Surrogate-model predictions

Calculations on a fluorine–zirconium defect pair (F(O)–Zr(Mg)) in cubic MgO (space group Fm-3m) with estimated HSE06 hybrid DFT (remark: shallow levels aren't counted) yield a (2+/+) level's depth below the conduction band minimum of 1.8 eV.